None of the values below was calculated or measured; each is a machine-learned estimate of what the named method would yield. Some random noise has been added.

Using estimated HSE06, we find that the pair binding energy for a single Cu atom replacing Si adjacent to a single H interstitial in SiGe (F-43m) (remark: all defects neutral) is about 1.6 eV.
The estimated HSE06 prediction for the binding energy (energy released when two neutral defects form a neutral pair) of an interstitial Mo atom next to Zr on a host lattice site in germanium is about 2.0 eV.
The estimated HSE06 interstitial binding energy (relative to the existing neutral cluster and a distant neutral interstitial, positive if bound) for silicon containing the H_i defect attached to a vacancy decorated with four N on adjacent substitutional sites is 2.01 eV.
The neutral binding energy (referenced to the two isolated neutral defects, positive if pairing is favoured) that estimated HSE06 assigns to an interstitial Nb atom immediately neighbouring one Ni atom in an interstitial position in SiGe (F-43m) is 1.0 eV.
For the first-neighbour pair formed by an interstitial Mo atom and the Pt_Ge substitutional defect in germanium (remark: all defects neutral), the pairwise binding energy at the estimated HSE06 level of theory is 1.3 eV.
The estimated HSE06 number for the binding energy of the nearest-neighbour pair of substitutional vanadium on the Ge site and Al on a host lattice site in germanium (remark: all defects neutral) is about 0.8 eV.
Q: What is the estimated HSE06 pair binding energy for the nearest-neighbour configuration of substitutional Ag on the Si site and a single Pt interstitial in Si (Fd-3m) (remark: all defects neutral)? A: 1.7 eV.
The estimated HSE06 functional places the attachment energy (one extra neutral interstitial joining a neutral cluster, positive if bound) for the defect in Si made by adding C at an interstitial site to the vacancy-centred In3V cluster at 3.2 eV.
